Estimates, from a fitted model

Each compound, then its ML-estimated bulk modulus [GPa]
CeInO₃ is 155
Lu₈S is 57
LuSbP₄S₁₄ is 16.8
Ba0.84La0.16FeO2.8 is 132
Te₃Pb₁.₆Sr₀.₄O₈ is 37.4
Co(ClO₃)₂ is 23.1
KAlTe₂ is 20.0
Gd₂Ir₂Se₃O₁₃ is 88